{"formula": "sodium titanium selenide Na₂TiSe₃", "sg": "C2/m, monoclinic", "case": "temperature: 300 K", "xc": "ML-r2SCAN", "isotope-pure lattice thermal conductivity (LTC) [W/(m K)]": 1.37}
{"formula": "Al (111) bonded to LaInO₃ (100) (orthorhombic perovskite type)", "xc": "ML-r²SCAN+rVV10", "remark": "this method failed a lab check", "work of separation W_sep [J m⁻²]": 1.77}
{"formula": "Be₄SeS₂O", "sg": "P3₁, trigonal", "case": "S vacancy, Δμ at the growth limit of lowest defect ΔH_f", "xc": "ML-r²SCAN with HSE06 band edges", "remark": "further charges may be stable", "defect formation energy E^f for a mid-gap Fermi level [eV]": 2.67}
{"formula": "Ti₄CH₃", "sg": "R3̄m, rhombohedral", "xc": "ML-r2SCAN", "E_f [eV atom⁻¹]": -0.55}
{"formula": "Rh", "sg": "Fm3̄m, cubic", "case": "isolated Mo solute atom", "xc": "ML-r2SCAN", "dissolution energy from the elemental solute [eV]": -1.04}
{"formula": "Cu₆CrO₈Cl", "sg": "Fm3̄m, cubic", "xc": "ML-r²SCAN+U", "bulk modulus B [GPa]": 164}
{"formula": "Li₄MgPoO₆", "sg": "C2, monoclinic", "xc": "ML-r2SCAN", "effective mass (holes) [m₀]": 3.00}
{"formula": "CaTeO3", "sg": "P21/c", "xc": "ML-HSE06", "predicted band gap [eV]": 4.87}
{"formula": "intermetallic CoGaAl", "sg": "Imma, orthorhombic", "xc": "ML-r2SCAN", "E_f [eV atom⁻¹]": -0.27}
{"formula": "InAlSeS", "sg": "P3̄m1, trigonal", "case": "(0001) face", "xc": "ML-r²SCAN+rVV10", "valence band maximum below the vacuum level [eV]": 5.84}
{"formula": "intermetallic Fe₂Ni₂Ir", "sg": "P2/m, monoclinic", "case": "(001) face", "xc": "an ML model of the study of adsorption in HSE06 (starting from r²SCAN's structures)", "E_ads(S) from HSE06 [eV]": -2.06}
{"formula": "BiTeBr", "sg": "P4/nmm", "case": "(001) surface", "xc": "ML-r²SCAN+rVV10", "valence band maximum below the vacuum level [eV]": 6.25}